Machine-learning estimates for real and hypothetical materials (not calculations).

non-crystalline CaSiTiOxNy (Ca:Si:Ti = 73:23:4, O:N = 77:23); an ML model of a learned potential; density (d): 3.35 g cm⁻³
non-crystalline Ge0.16Sb0.08Te0.69Se0.07; an ML model of a learned potential; density (d): 5.45 g cm⁻³
amorphous Si42Y38Ta20 oxynitride with 25% N; an ML model of a learned potential; density (d): 4.97 g cm⁻³
a-Fe0.83As0.17; an ML model of a learned potential; density (d): 4.32 g cm⁻³
non-crystalline SiMgOxNy (Si:Mg = 62:38, O:N = 88:12); an ML model of a learned potential; density (d): 2.60 g cm⁻³
non-crystalline Ga0.05Si0.15As0.13Se0.67; an ML model of a learned potential; density (d): 3.71 g cm⁻³
non-crystalline Ti0.35Si0.32Al0.22Y0.11O1.835; an ML model of a learned potential; density (d): 3.33 g cm⁻³
non-crystalline Si0.28Se0.06S0.66; an ML model of a learned potential; density (d): 1.79 g cm⁻³
non-crystalline La0.7Ta0.3O1.8; an ML model of a learned potential; density (d): 6.09 g cm⁻³
non-crystalline In0.09Si0.18As0.16Se0.57; an ML model of a learned potential; density (d): 3.83 g cm⁻³
amorphous Si85Ti15 oxynitride with 35% N; an ML model of a learned potential; density (d): 2.71 g cm⁻³
non-crystalline SiAlLaOxNy (Si:Al:La = 49:34:17, O:N = 61:39); an ML model of a learned potential; density (d): 3.63 g cm⁻³
non-crystalline Ge0.32Se0.13S0.55; an ML model of a learned potential; density (d): 2.70 g cm⁻³
non-crystalline SiLaOxNy (Si:La = 52:48, O:N = 95:5); an ML model of a learned potential; density (d): 4.53 g cm⁻³
Sc2O3/La2O3-doped SiO2 glass (8.4 mol% Sc2O3 and 3.4 mol% La2O3); an ML model of a learned potential; density (d): 2.60 g cm⁻³
non-crystalline Si0.08As0.45Te0.47; an ML model of a learned potential; density (d): 5.02 g cm⁻³
amorphous As15Se6S70Te9; an ML model of a learned potential; density (d): 2.93 g cm⁻³
non-crystalline Ga0.09Se0.19S0.72; an ML model of a learned potential; density (d): 2.64 g cm⁻³
amorphous La68Si32 oxynitride with 11% N; an ML model of a learned potential; density (d): 5.34 g cm⁻³
amorphous As30S63Ga7; an ML model of a learned potential; density (d): 2.99 g cm⁻³
amorphous Ta52S48 oxide; an ML model of a learned potential; density (d): 4.81 g cm⁻³
non-crystalline LaAlSiOxNy (La:Al:Si = 38:34:28, O:N = 80:20); an ML model of a learned potential; density (d): 4.42 g cm⁻³
non-crystalline Ga0.16Te0.14Se0.7; an ML model of a learned potential; density (d): 4.59 g cm⁻³
non-crystalline SiScSrOxNy (Si:Sc:Sr = 67:18:15, O:N = 78:22); an ML model of a learned potential; density (d): 3.05 g cm⁻³